Calculated results with some random noise added

diamond cubic Si, nearest-neighbor pair of a carbon atom occupying a silicon site and gold substituting for silicon; approximate HSE06; binding energy evaluated at the conduction band's bottom 0.58 eV
rhombohedral LaAlO3, substitutional N on the O site directly beside the V_Al defect; approximate HSE06 (remark: N_O–v_Al(+5) may not be converged; the host may rearrange around v_Al(+2); a lower state of v_Al(+2) may be missing); binding energy (attraction positive) for N_O(+3) + v_Al(+2) → N_O–v_Al(+5) 7.28 eV
m-ZrO2, substitutional La on the Zr site as a nearest neighbour of La substituting for Zr; approximate HSE06; binding energy at E_F = the conduction band's bottom -0.04 eV
α-Al2O3, Hf on Al's site next to Hf on Al's site; approximate HSE06; transition level above valence band (-1/-2) 7.86 eV